Machine-learning estimates, not calculations

P6/mmm YbSi2(10-11) on Pm-3m Pd3Sn(111); surrogate r2SCAN+rVV10; work of separation W<sub>sep</sub>: 2.31 J/m^2
α-W(111)/orthorhombic Cu<sub>3</sub>Ge(100); surrogate r2SCAN+rVV10; work of separation W<sub>sep</sub>: 3.59 J/m^2
rhombohedral Bi(0001)/CuAu-I-type MnPt(001); surrogate r2SCAN+rVV10; work of separation W<sub>sep</sub>: 1.73 J/m^2
Au(001) bonded to Ti-terminated 211 MAX-structured Ti<sub>2</sub>GaC(0001); surrogate r2SCAN+rVV10 (remark: this method has passed no lab check, and failed one on pairs that react); work of separation W<sub>sep</sub>: 4.53 J/m^2
tetragonal MnPd(001)/tetragonal NbP(103); surrogate r2SCAN+rVV10; work of separation W<sub>sep</sub>: 3.37 J/m^2
hexagonal ScTe(10-10)/orthorhombic InS(010); surrogate r2SCAN+rVV10 (remark: this method failed a lab check: work of separation); work of separation W<sub>sep</sub>: 0.96 J/m^2
CuAu-I-type MnPt(101)/MoSi2-type OsAl<sub>2</sub>(110); surrogate r2SCAN+rVV10 (remark: this method failed a lab check: work of separation); work of separation W<sub>sep</sub>: 3.74 J/m^2
CrB-type NiB(110)/NaCl-type ThP(100); surrogate r2SCAN+rVV10; work of separation W<sub>sep</sub>: 2.68 J/m^2
Pt(111) bonded to K2NiF4-structured Sr<sub>2</sub>TiO<sub>4</sub>(001); surrogate r2SCAN+rVV10 (remark: this method failed a lab check: a work of adhesion's change between two substrates); work of separation W<sub>sep</sub>: 1.18 J/m^2
tetragonal RbN<sub>3</sub>(001)/tetragonal ZnF<sub>2</sub>(100); surrogate r2SCAN+rVV10; work of separation W<sub>sep</sub>: 0.5 J/m^2
hexagonal TaS<sub>2</sub>(0001)/rhombohedral B<sub>6</sub>P(0001); surrogate r2SCAN+rVV10 (remark: this method failed a lab check: work of separation); work of separation W<sub>sep</sub>: 2.14 J/m^2
P6/mmm NbAu2(10-11) on I4/mcm Mo5Si3(100); surrogate r2SCAN+rVV10; work of separation W<sub>sep</sub>: 3.65 J/m^2
monoclinic Pt<sub>3</sub>Si(10-1)/body-centered cubic Nb(110); surrogate r2SCAN+rVV10; work of separation W<sub>sep</sub>: 4.58 J/m^2
cubic MgS(100)/rhombohedral BaSiF<sub>6</sub>(11-20); surrogate r2SCAN+rVV10; work of separation W<sub>sep</sub>: 0.31 J/m^2
cubic Laves phase ScNi<sub>2</sub>(100)/tetragonal Nb<sub>5</sub>Si<sub>3</sub>(100); surrogate r2SCAN+rVV10; work of separation W<sub>sep</sub>: 4.07 J/m^2
Pt(001) on BaWO4(101) (scheelite structure); surrogate r2SCAN+rVV10 (remark: this method failed a lab check: a work of adhesion's change between two substrates); work of separation W<sub>sep</sub>: 0.71 J/m^2
cubic TmMg(100)/cubic Ba<sub>3</sub>SnO(100); surrogate r2SCAN+rVV10; work of separation W<sub>sep</sub>: 1.72 J/m^2
hexagonal Tm(10-10)/C49 ZrSi<sub>2</sub>(021); surrogate r2SCAN+rVV10; work of separation W<sub>sep</sub>: 3.29 J/m^2
P63/mmc RhTe(10-10) on I41/amd ScVO4(101); surrogate r2SCAN+rVV10 (remark: this method failed a lab check: work of separation); work of separation W<sub>sep</sub>: 0.35 J/m^2
P6/mmm LaCu2(0001) on R-3 ScCl3(0001); surrogate r2SCAN+rVV10 (remark: this method failed a lab check: work of separation); work of separation W<sub>sep</sub>: 0.6 J/m^2
hexagonal AlB<sub>2</sub>(10-12)/NaCl-type HoN(100); surrogate r2SCAN+rVV10 (remark: this method failed a lab check: work of separation); work of separation W<sub>sep</sub>: 1.86 J/m^2
tetragonal PrOI(001)/orthorhombic AlGaN<sub>2</sub>(010) [wurtzite (10-10)]; surrogate r2SCAN+rVV10; work of separation W<sub>sep</sub>: 0.29 J/m^2
rhombohedral RbPrSe<sub>2</sub>(10-11)/B3 BeTe(110); surrogate r2SCAN+rVV10; work of separation W<sub>sep</sub>: 0.21 J/m^2
Pnma Cr3C2(100) on Fm-3m Ag(100); surrogate r2SCAN+rVV10; work of separation W<sub>sep</sub>: 2.72 J/m^2